ML estimates:

With ML-r²SCAN, we obtain for SrPd3Ga in P4/nmm, tetragonal a Debye-averaged speed of sound of 2.31 km s⁻¹.
With ML-r²SCAN, we obtain for Ca2DyHoO6 in Fm-3m an elastic modulus of 129 GPa.
With ML-r²SCAN, we obtain for Hf3SiN2 (011) in Immm, orthorhombic an azimuthally averaged tensile surface stress of 1.11 N/m.
With ML-r²SCAN, we obtain for ZnAl4As4Se in R3m, rhombohedral a max. shear d coefficient of 1.03 pC/N.
Calculations on H3PS4 in I-43m with ML-r2SCAN shifted to the HSE06 gap yield an α at 589 nm (direct transitions only) of 0.0 per μm.
With ML-r²SCAN, we obtain for ScPd2FSi2 in P-3m1, trigonal a real part of the dielectric function at 633 nm of -0.5.
With ML-r2SCAN shifted to the HSE06 gap, we obtain for GeOsO4 in Pnna, orthorhombic a predicted absorption onset energy minus bandgap of 0.147 eV.
With ML-r²SCAN, we obtain for LiCaSb in Pnma (at 300 K) an anharmonic phonon linewidth as a percentage of phonon frequency (weighted by heat capacity) of 1.40.